Estimates for ideal, clean interfaces

P42/mnm Ti2N(111) with a Pm-3m ScAl3(110) overlayer / ML-estimated r²SCAN+rVV10 / work of separation: 2.78 J/m²
Pnma Pt3Ge2(100) on Fm-3m Yb(111) / ML-estimated r²SCAN+rVV10 / work of separation: 3.77 J/m²
P4/mbm YB4(100) with a Fm-3m Ir(100) overlayer / ML-estimated r²SCAN+rVV10 / work of separation: 3.85 J/m²
Im-3m Ta(100) with an Im-3m Na(110) overlayer / ML-estimated r²SCAN+rVV10 / work of separation: 1.14 J/m²